According to ML-r2SCAN+rVV10 with HSE06 band edges, P63/mmc MoTe2(0001) on R-3m B(10-11) has a barrier height for holes going from MoTe2 to B of -0.38 eV.
According to ML-r2SCAN+U and HSE06, MnCr2TeI8 [Cmmm, orthorhombic] has a static relative permittivity of 9.3.